Surrogate-model predictions

{"formula": "monoclinic MoO2(100) with a Mg(10-11) overlayer", "xc": "ML-r2SCAN+rVV10", "work of separation [J m-2]": 1.89}
{"formula": "Fm-3m Ag(100) on F-43m ZrCoBi(110)", "xc": "ML-r2SCAN+rVV10", "remark": "this method failed a lab check: work of separation", "work of separation [J m-2]": 1.92}
{"formula": "SrSiO3(11-1) with a Ta6S(100) overlayer", "xc": "ML-r2SCAN+rVV10", "remark": "this method failed a lab check: work of separation", "work of separation [J m-2]": 1}
{"formula": "Si(110) with a Pd3B(001) overlayer", "xc": "ML-r2SCAN+rVV10", "remark": "this method failed a lab check: work of separation", "work of separation [J m-2]": 3.16}
{"formula": "ScAl3N4(010) [wurtzite (11-20)] with a CuAu3(111) overlayer", "xc": "ML-r2SCAN+rVV10", "remark": "this method failed a lab check: work of separation", "work of separation [J m-2]": 1.62}
{"formula": "Rb2Se3(010) with a SrRuO3(010) overlayer", "xc": "ML-r2SCAN+rVV10", "remark": "this method failed a lab check: work of separation", "work of separation [J m-2]": 1.1}
{"formula": "IrGe4(10-11) with a BaNbO3(110) overlayer", "xc": "ML-r2SCAN+rVV10", "work of separation [J m-2]": 1.22}
{"formula": "PtSe2(0001) with a Pa(101) overlayer", "xc": "ML-r2SCAN+rVV10", "work of separation [J m-2]": 2.66}